All values below are estimates from a machine-learned model of what the named method would give, not calculations or measurements. Some random noise has been added.

Result for one Sb atom in place of a host Be atom and the Ru_Be substitutional defect in adjacent positions in the BeO lattice, estimated HSE06 level, neutral binding energy (referenced to the two isolated neutral defects, positive if pairing is favoured): 2.7 eV.
The predicted relaxed adhesion energy (work per area to split the interface, minimized over which surface keeps the impurity) for Pb(001) on C40-type TaSi2(10-11) with C at 1.33 monolayer coverage between them (remark: this method has passed no lab check, and failed one on pairs that react), using estimated r2SCAN+rVV10, is 1.0 J/m2.
Estimated r2SCAN | Ta(110) on tetragonal zirconia-type HfO2(001) with 7.9 H atoms per square nanometre trapped beneath the film (remark: not checked against measurements) | relaxed separation work | 1.15 J/m²
The estimated r2SCAN result for the bulk-to-interface transfer energy (dopant energy at the best interface site minus that in the semiconductor) of Se on the Si sublattice at the SiGe(001) face beneath a layer of Yb3Si5 (AlB2 type with ordered vacancies) (remark: an idealized interface) is -2.7 eV.
The estimated HSE06 value of the stepwise interstitial binding energy for one Mn atom in an interstitial position attached to a vacancy whose nearest neighbours include one Be in Ge (Fd-3m) (remark: all defects neutral) is 3.5 eV.
The estimated HSE06 prediction for the association energy (energy released on pairing, with all species neutral) of an extra Ta atom between lattice sites next to the Li-on-In substitution in zinc-blende InP is 2.7 eV.
Modelling substitutional Se at the junction of In (body-centred tetragonal) and Si(111) (remark: an idealized interface) with estimated r2SCAN, one finds that the segregation energy (energy change on moving the dopant from inside the semiconductor to its most stable interface site) is -2.0 eV.
What does estimated HSE06 give for the complex binding energy (sum of the two neutral formation energies minus that of the neutral pair) of an interstitial Al atom adjacent to O on a host lattice site in Si (Fd-3m)? about 3.71 eV.
The table lists the estimated HSE06 pairing energy (isolated neutral defects minus neutral pair, positive if bound) for a complex of an extra N atom on the monolayer and the Mn adatom at nearest-neighbour separation in monolayer WS2 as 3.55 eV.
If estimated r2SCAN is used for the Mg_Ge substitutional defect at the NiSi2/Ge(111) interface (remark: an idealized interface), the resulting bulk-to-interface transfer energy (dopant energy at the best interface site minus that in the semiconductor) is -1.5 eV.
Estimated r2SCAN | the Ir(111)/wolframite-type MgWO4(010) boundary decorated with S at a coverage of 2/3 ML (remark: not checked against measurements) | relaxed adhesion energy (work per area to split the interface, minimized over which surface keeps the impurity) | about 0.02 J/m²
Method: estimated r2SCAN; property: work of separation; structure: K(110)/Si-ended La2SiO5(010) (X1 oxyorthosilicate structure) with Cl impurities at 1.1e15 cm⁻² between film and substrate (remark: not checked against measurements); value: about 0.4 J/m2.
With exchange and correlation described by estimated HSE06, the cluster binding energy (isolated neutral vacancy and dopants minus the neutral cluster) for the TeC3V cluster in germanium is 3.5 eV.
As for S substituting for Si located at the Si(111)/Ca2N boundary (remark: an idealized interface), the interface segregation energy (referenced to the dopant inside the semiconductor, negative if the best interface site attracts it) with estimated r2SCAN comes out at about -2.9 eV.
Estimated HSE06 | the F interstitial and a single Au atom replacing Ti side by side in TiO2 (P42/mnm) | defect-pair binding energy (all species neutral, positive for attraction) | 0.7 eV
In the case of the interface between Sc(0001) and B-ended aluminium diboride-type ZrB2(0001) containing F impurities at 4.9e14 cm⁻² (remark: this method has passed no lab check, and failed one on pairs that react), the impurity-modified work of separation from estimated r2SCAN+rVV10 is 6.6 J/m².
Estimated relaxed film-substrate work of separation for NaCl(001) (rock salt structure) covered first with 12.1 atoms/nm² of C and then with Pb(111) (remark: this method failed a lab check: a work of adhesion's change between two substrates) (estimated r2SCAN+rVV10): 0.4 J/m2.
The estimated r2SCAN prediction for the interfacial work of separation of the Co(0001)/fluorite-type CeO2(111) boundary decorated with Cl at a dose of 1.2e15 cm^-2 (remark: not checked against measurements) is 0.2 J/m².
